Surrogate-model predictions

Calculations on a nitrogen divacancy (V_N–V_N) in alpha-gallium nitride with ML-HSE yield a binding energy of the complex (energy cost of separating the pair) for (V_N–V_N) (q = 0) formed from V_N (q = 0) + V_N (q = 0) of 1.07 eV.
With ML-predicted HSE, we obtain for a complex of a gallium substitutional on aluminum and iron at an interstitial site (Ga_Al–Feᵢ) in theta-alumina a binding energy of the complex (energy cost of separating the pair) for (Ga_Al–Feᵢ) (q = 0) formed from Ga_Al (q = 0) + Feᵢ (q = 0) of 0.17 eV.
With ML-predicted HSE, we obtain for Sc on Si's site next to vanadium (V, which isn't a vacancy) on C's site in 4H-SiC (P63mc) a binding energy of the complex (energy cost of separating the pair) for (Sc_Si–vanadium_C) (q = -1) formed from Sc_Si (q = -1) + vanadium_C (q = 0) of 0.42 eV.
Calculations on a complex of a bromine substitutional on oxygen and iron at an interstitial site (Br_O–Feᵢ) in alpha-quartz silica with ML-predicted HSE yield a binding energy of the complex (energy cost of separating the pair) for (Br_O–Feᵢ) (q = +1) formed from Br_O (q = +1) + Feᵢ (q = 0) of 0.72 eV.
Calculations on a complex of a lanthanum substitutional on hafnium and a phosphorus substitutional on hafnium (La_Hf–P_Hf) in ferroelectric orthorhombic hafnium oxide with estimated HSE yield a binding energy of the complex (energy cost of separating the pair) for (La_Hf–P_Hf) (q = +2) formed from La_Hf (q = +1) + P_Hf (q = +1) of 0.76 eV.
With ML-predicted HSE, we obtain for I on O's site next to Sc on Zr's site in monoclinic ZrO2 (P21/c) a binding energy of the complex (energy cost of separating the pair) for (I_O–Sc_Zr) (q = +2) formed from I_O (q = +3) + Sc_Zr (q = -1) of 1.41 eV.
With ML-HSE, we obtain for a complex of substitutional tellurium and chromium at an interstitial site (Te_Si–Crᵢ) in silicon-I a binding energy of the complex (energy cost of separating the pair) for (Te_Si–Crᵢ) (q = 0) formed from Te_Si (q = 0) + Crᵢ (q = 0) of 0.75 eV.